Predictions of a model fitted to DFT (not first-principles results)

orthorhombic Si2N2O(110) deposited on monoclinic InTaO4(010) by ML-r2SCAN+rVV10 (remark: this method failed a lab check) -> work of separation (WoS) 2.59 J m-2
TaNNi2(100) in Amm2, #38 by an ML model of the study of adsorption in HSE06 (starting from r2SCAN's structures) -> NH3 adsorption energy (HSE06) -1.26 eV
Tl2MgO4 in Cmcm, #63 by ML-r2SCAN -> effective hole mass 1.69 m0
VBrF2 in I41/amd by ML-r2SCAN+U -> effective hole mass 4.5 m0
monoclinic V2O5(001) on monoclinic Bi2Se3O10(100) by ML-r2SCAN+rVV10 with HSE06 band edges -> band offset VBM(V2O5) − VBM(Bi2Se3O10) -0.94 eV
ordered Mg0.5Cd0.5Te0.25S0.75 in C2, #5 by ML-HSEsol -> electronic contribution to the dielectric constant 4.88
YSc4Ga5 in P4/mmm, #123 by ML-r2SCAN -> compression modulus 80 GPa
SrRhSn in P4/nmm by ML-HSE06 -> estimated energy band gap 0.00 eV
BaCa2TlO6 in I4/mmm, #139 by ML-r2SCAN -> formation energy from the elements -1.97 eV/atom
Cu2O(SeO3) in P21/c by ML-HSE06 -> estimated energy band gap 3.53 eV
SrUO4 in R-3m, (0001) surface by ML-r2SCAN -> E_vac − E_VBM 6.12 eV
non-crystalline Co-B-Hf (14 at.% B and 6 at.% Hf, balance Co) by ML-r2SCAN (remark: a learned potential made the glass; the modulus is about 15% above a fully relaxed glass's) -> Young's modulus 165 GPa
ordered In5.5Ga2.5SnPt3 in Pmma, #51 by ML-r2SCAN -> intraband plasma frequency 4.10 eV
In3VO7 in R3m, #160 by ML-r2SCAN -> r2SCAN electronic dielectric constant 3.93
RbTlBr4 in Pnna, #52 by ML-HSE06+D3 -> estimated energy band gap 2.91 eV
Sc8Ni8CuBi7 in F-43m, #216 by ML-r2SCAN -> formation energy from the elements -0.59 eV/atom
InAlN2 in Pna21, Mg on In's site by an ML model of the study of a defect (r2SCAN, against HSE06's band edges) (remark: further charges may be stable) -> energy of formation of the defect with the Fermi energy at the gap centre, in the growth limit that favours it 1.03 eV
HoWO4F(10-2) in P21/c, #14, from the bulk band edges by ML-r2SCAN (remark: 4f levels left out) -> E_vac − E_VBM 8.35 eV
GaTa3Os4 in I4/mmm, (103) surface by ML-r2SCAN -> vacuum work function 4.34 eV
LaInBiSbTe6 in P1, #1, neutral missing In atom (V_In), In-rich conditions by ML-r2SCAN+rVV10 -> formation energy 1.93 eV
Zn3Ge9Te4S8 in P-1, #2 by ML-r2SCAN and r2SCAN+rVV10 -> ε(0) 21.0
SiB0.241C0.296N0.315 glass (ρ = 2.131 g/cm³) by ML-r2SCAN+rVV10 (remark: a learned potential made the glass) -> formation energy 0.01 eV/atom
CaLa2Si2S2 in R-3m, neutral S vacancy, S-rich by ML-r2SCAN+rVV10 -> formation energy 5.14 eV
Y2Zr2O5S2 in I4/mmm, #139 by ML-r2SCAN -> r2SCAN electronic dielectric constant 4.96
Te-Se-Si-Ge glass (33 at.% Se, 25 at.% Si and 4 at.% Ge, balance Te) by ML-HSE06 (remark: a learned potential made the glass) -> estimated band gap Eg excluding band-tail states 2.01 eV
cubic CaTe(100) on rhombohedral Bi2GeTe4(0001), coincidence cell 2 by ML-r2SCAN+rVV10 with HSE06 band edges -> band offset VBM(CaTe) − VBM(Bi2GeTe4) 0.36 eV
Te-Ge-Sb glass (21 at.% Ge and 4 at.% Sb, balance Te) by ML-r2SCAN with HSE06's shift (remark: a learned potential made the glass; this method failed a lab check) -> estimated band gap energy by the Tauc method 0.57 eV
Cmcm Fe3Al2Si4(001) on Pnma SrZnO2(100), fit 2 by ML-r2SCAN+rVV10 (remark: this method failed a lab check) -> work of separation (WoS) 2.13 J m-2
cubic ZnSe(100) on orthorhombic Rb2S5(001) by ML-r2SCAN+rVV10 with HSE06 band edges -> band offset VBM(ZnSe) − VBM(Rb2S5) 0.52 eV
SrZr2Fe6 in P6/mmm, #191 by ML-r2SCAN -> estimated energy band gap 0.00 eV
Al5Ir in C2/m by ML-r2SCAN -> intraband plasma frequency 5.29 eV
Hg3MnS2F6 in P-3m1, #164 by ML-r2SCAN+U -> modulus of rigidity 12.3 GPa